Surrogate-model predictions

P-31m Ta2N(11-2-1) on I4/mmm Li2CN2(101) by surrogate r2SCAN+rVV10 (remark: this method failed a lab check: work of separation) → W_sep 0.84 J/m^2
AlB2-type YSi2(10-10) with a Cu(110) overlayer by surrogate r2SCAN+rVV10 → W_sep 2.83 J/m^2
YB4(100) with a PtAl(111) overlayer by surrogate r2SCAN+rVV10 → W_sep 3.32 J/m^2
YB2(11-20) with a Zr3O(0001) overlayer by surrogate r2SCAN+rVV10 → W_sep 3.39 J/m^2
fcc Co(111) with a ScAl3(100) overlayer by surrogate r2SCAN+rVV10 → W_sep 3.78 J/m^2
KNO3(11-20) with a hexagonal BN(0001) overlayer by surrogate r2SCAN+rVV10 → W_sep 0.29 J/m^2
Au(111) with a CoPt(101) overlayer by surrogate r2SCAN+rVV10 → W_sep 2.71 J/m^2
Cd(0001) coating on Mo2B(101) (CuAl2 structure) by surrogate r2SCAN+rVV10 (remark: this method has passed no lab check, and failed one on pairs that react) → W_sep 2.4 J/m^2
Pd2B(010) with a LiTl(110) overlayer by surrogate r2SCAN+rVV10 → W_sep 2.03 J/m^2
TaTe4(100) with a MoGe2(001) overlayer by surrogate r2SCAN+rVV10 → W_sep 1.51 J/m^2
Ba2PbO4(001) with a Mo5Si3(100) overlayer by surrogate r2SCAN+rVV10 (remark: this method failed a lab check: work of separation) → W_sep 3.1 J/m^2
Sr2Nb5O9(001) with a Zr5Al3C(10-10) overlayer by surrogate r2SCAN+rVV10 → W_sep 1.74 J/m^2
Cmcm MgTi2O5(001) on I4/mmm Li2CN2(101) by surrogate r2SCAN+rVV10 → W_sep 1.44 J/m^2
NbTe2(10-1) with a Hf3Si2(100) overlayer by surrogate r2SCAN+rVV10 → W_sep 2.34 J/m^2
LiNbO2(0001) with a CaAg(010) overlayer by surrogate r2SCAN+rVV10 (remark: this method failed a lab check: work of separation) → W_sep 1.01 J/m^2
hexagonal CdSe(11-20) with a ZrS(001) overlayer by surrogate r2SCAN+rVV10 (remark: this method failed a lab check: work of separation) → W_sep 0.58 J/m^2
Cu3VS4(110) with a RbNdS2(10-14) overlayer by surrogate r2SCAN+rVV10 → W_sep 0.83 J/m^2
P42/mnm MoO2(100) on P6222 NbSi2(0001) by surrogate r2SCAN+rVV10 → W_sep 2.22 J/m^2
MgSiN2(100) with a SnO2(100) overlayer by surrogate r2SCAN+rVV10 → W_sep 2.5 J/m^2
Cu3TaSe4(100) with a NbAs(001) overlayer by surrogate r2SCAN+rVV10 (remark: this method failed a lab check: work of separation) → W_sep 1.72 J/m^2
KAlF4(102) with a NiSb2(010) overlayer by surrogate r2SCAN+rVV10 (remark: this method failed a lab check: work of separation) → W_sep 0.21 J/m^2
MgGeP2(001) with an InGaO3(11-20) overlayer by surrogate r2SCAN+rVV10 → W_sep 1.77 J/m^2
Ni3Sn4(20-1) with a Nb3B2(110) overlayer by surrogate r2SCAN+rVV10 → W_sep 3.3 J/m^2
AgMg(110) on Nb2C(01−12) (anti-CdI2 structure) by surrogate r2SCAN+rVV10 (remark: this method has passed no lab check, and failed one on pairs that react) → W_sep 2.24 J/m^2
SnSe(010) [Cmcm] with a BaMgF4(010) overlayer by surrogate r2SCAN+rVV10 → W_sep 0.34 J/m^2
Sr3V2O8(0001) with a hexagonal Co(0001) overlayer by surrogate r2SCAN+rVV10 (remark: this method failed a lab check: work of separation) → W_sep 0.59 J/m^2
Cu(001) on Ti5Si3(10−10) (Mn5Si3 structure) by surrogate r2SCAN+rVV10 (remark: this method has passed no lab check, and failed one on pairs that react) → W_sep 3.77 J/m^2
I4/mmm In(101) on P63/mmc Cd(10-10) by surrogate r2SCAN+rVV10 → W_sep 0.99 J/m^2
Sc5Si3(0001) with a HfRu(111) overlayer by surrogate r2SCAN+rVV10 → W_sep 4.65 J/m^2
Fd-3m Y2Ti2O7(100) on P43212 Y2Ge2O7(001) by surrogate r2SCAN+rVV10 → W_sep 1.68 J/m^2
Fm-3m KCl(100) on Pnma YCuS2(100) by surrogate r2SCAN+rVV10 → W_sep 0.3 J/m^2
TiS3(001) with a NiSi2(111) overlayer by surrogate r2SCAN+rVV10 (remark: this method failed a lab check: work of separation) → W_sep 0.68 J/m^2